Estimates from a network trained on simulations for known or invented materials (not calculations)

formula; space group; case; method; remark; trap depth E_c − E_t (1+/0) [eV]
AgCdAlSe3; Cm, no. 8; Zr substitutional on Al (Zr_Al); ML-r²SCAN+rVV10 with HSE06 band edges; further charges may be stable; 0.19
lanthanum diarsenide; P2_1/c, no. 14; N substitutional on As (N_As); ML-HSE; further charges may be stable; 0.34